Rough figures, taken from calculations and perturbed at random.

Approximate r²SCAN puts the solute-vacancy binding energy (positive = attractive) for vacancy-assisted diffusion of substitutional vanadium on W sites in tungsten at about -0.1 eV.
The VBO (SbI3 relative to Sb2Te3) obtained with approximate r2SCAN+rVV10 with HSE06 band edges for the 2D heterostructure Sb2Te3/SbI3 (remark: this method failed a lab check: barrier for holes) is about -1.6 eV.
According to approximate r²SCAN, the upper bound to the energy barrier for migration in three dimensions for Zn migration by the interstitial mechanism in HfZrO4 (Pc, ordered ferroelectric, charge +2) equals 3.2 eV.
For a system consisting of Fm-3m CaF2(111) on Fd-3m Ge(111), the approximate r2SCAN+rVV10 with HSE06 band edges CBO (CaF2 relative to Ge) is 3.60 eV.
Property: VBO (β-Al0.75Ga1.25O3 relative to β-Al0.5Ga1.5O3); system: the β-(Al0.375Ga0.625)2O3/β-(Al0.25Ga0.75)2O3 heterojunction on a (001) β-AlGaO3 substrate (remark: this method failed a lab check: barrier for holes); approximate dielectric-dependent hybrid+SOC value: about -0.14 eV.
If you need the segregation energy E_seg from the bulk for substitutional As on Si site 1 (1 Ge and 3 Si neighbors) in layer 4 of the a-Ti0.33(Si,Ge)0.67/Si0.5Ge0.5 interface (sample 4), approximate HSE06+SOC (Ansatz) gives -0.4 eV.
At the approximate r2SCAN (VASP, relaxed) level, the segregation energy E_seg from the bulk for the Ge-site Sb impurity in the amorphous overlayer of the Ti0.50(Si,Ge)0.50/Si0.5Ge0.5 contact (wide sample #9, site #5, neighbors Ti ×2, Ge ×2, Si ×2) is about -1.04 eV.
The approximate r2SCAN+rVV10 with HSE06 band edges result for the CBO (BN relative to BaZrO3) of hexagonal BN(0001) grown on cubic BaZrO3(100) is about 0.2 eV.
Within the approximate HSE approximation, the binding energy of the complex (energy released on pairing) for Fermi level at the host's own trapped hole's level for the H-F pair (H_i–F_O) in tetragonal STO (I4/mcm, No. 140) (remark: sensitive to the host's soft mode; the perfect host can distort, which the reference lacks) takes the value about -0.31 eV.
The entry for vacancy-assisted diffusion of substitutional As on N sites in aluminum nitride (singly positive) records the approximate r²SCAN energy at the top of the highest solute-atom jump as about 3.0 eV.
